ML-r2SCAN+rVV10 gives Ag2CaSe2 [P3_2, trigonal] (temperature: 300 K) a lattice heat conductivity of 0.60 W/(m·K).

ML-r2SCAN+rVV10 gives YCuGeTe4 [I-4, tetragonal] (temperature: 300 K) a lattice heat conductivity of 1.27 W/(m·K).

ML-r²SCAN gives Ba3Al2V2WO14 [P2/c] (at 300 K) a lattice heat conductivity of 1.75 W/(m·K).

ML-r²SCAN predicts that ordered CaSe0.25S0.75 [P4/mmm, tetragonal] (temperature: 300 K) has a lattice heat conductivity of 12.5 W/(m·K).

ML-r²SCAN gives Ag2MnHfS4 [I41/a] (at 300 K) a lattice heat conductivity of 0.60 W/(m·K).

ML-r2SCAN+rVV10 gives Sr2GeSe2S2 [P1, triclinic] (temperature: 300 K) a lattice heat conductivity of 0.88 W/(m·K).

ML-r2SCAN+U+rVV10 gives VAl2Br8 [Pnnm, orthorhombic] (temperature: 300 K) a lattice heat conductivity of 0.76 W/(m·K).

ML-r²SCAN predicts that Sr3Te2O9 [P6_3/mmc, hexagonal] (temperature: 300 K) has a lattice heat conductivity of 1.59 W/(m·K).

ML-r²SCAN gives Tl3NpSb2Se6 [C2/m] (at 300 K) a lattice heat conductivity of 0.61 W/(m·K).

ML-r²SCAN gives Cu2Sc2Mg2HfS8 [I-42m, tetragonal] (temperature: 300 K) a lattice heat conductivity of 2.62 W/(m·K).

ML-r2SCAN+rVV10 gives Sn2KSe4 [I-42d, tetragonal] (temperature: 300 K) a lattice heat conductivity of 0.45 W/(m·K).

ML-r²SCAN gives Ta2Sr4Ba3Ge6O24 [P-1, triclinic] (temperature: 300 K) a lattice heat conductivity of 1.65 W/(m·K).

ML-r²SCAN predicts that NbScO4 [P2/c, monoclinic] (temperature: 300 K) has a lattice heat conductivity of 8.7 W/(m·K).

ML-r2SCAN+rVV10 predicts that RuTeS [Pca2_1, orthorhombic] (temperature: 300 K) has a lattice heat conductivity of 16.5 W/(m·K).

ML-r²SCAN gives SrLiP3O9 [P-1, triclinic] (temperature: 300 K) a lattice heat conductivity of 2.05 W/(m·K).

ML-r²SCAN predicts that MgSrAs2O7 [P2_1/c, monoclinic] (temperature: 300 K) has a lattice heat conductivity of 2.31 W/(m·K).

ML-r2SCAN+U+rVV10 gives GeOCl [Pmmn, orthorhombic] (temperature: 300 K) a lattice heat conductivity of 3.9 W/(m·K).

ML-r²SCAN gives SrCu2O2 [I41/amd] (at 300 K) a lattice heat conductivity of 2.38 W/(m·K).

ML-r2SCAN+rVV10 predicts that CaCd2Te3 [Cc, monoclinic] (temperature: 300 K) has a lattice heat conductivity of 0.95 W/(m·K).

ML-r2SCAN+U gives CoYF6 [P-1] (at 300 K) a lattice heat conductivity of 1.96 W/(m·K).

ML-r2SCAN+rVV10 gives Sn2SrN2 [R-3m, rhombohedral] (temperature: 300 K) a lattice heat conductivity of 11.3 W/(m·K).

ML-r²SCAN gives NaAlMo2O8 [C2/c] (at 300 K) a lattice heat conductivity of 1.50 W/(m·K).

ML-r2SCAN+U predicts that NiWO4 [Imma] (at 300 K) has a lattice heat conductivity of 6.8 W/(m·K).

ML-r²SCAN gives MgSr2C2O7 [P-42_1m, tetragonal] (temperature: 300 K) a lattice heat conductivity of 1.90 W/(m·K).

ML-r2SCAN+rVV10 predicts that ZnCd2Se2S [Cmc2_1, orthorhombic] (temperature: 300 K) has a lattice heat conductivity of 5.1 W/(m·K).

ML-r²SCAN predicts that Ca3B2N4 [C2/c, monoclinic] (temperature: 300 K) has a lattice heat conductivity of 2.88 W/(m·K).

ML-r²SCAN predicts that Sm2Sn2O7 [Fd-3m] (at 300 K) has a lattice heat conductivity of 5.2 W/(m·K).

ML-r2SCAN+U gives Sr4B6O13 [I-43m] (at 300 K) a lattice heat conductivity of 2.27 W/(m·K).

ML-r²SCAN predicts that Cu2BaO2 [I4_1/amd, tetragonal] (temperature: 300 K) has a lattice heat conductivity of 2.47 W/(m·K).

ML-r²SCAN gives PaO2 [C2/c, monoclinic] (temperature: 300 K) a lattice heat conductivity of 9.4 W/(m·K).

ML-r²SCAN predicts that In2Ca3N4 [C2/c, monoclinic] (temperature: 300 K) has a lattice heat conductivity of 3.00 W/(m·K).

ML-r2SCAN+rVV10 predicts that ScOCl [C2/m] (at 300 K) has a lattice heat conductivity of 6.7 W/(m·K).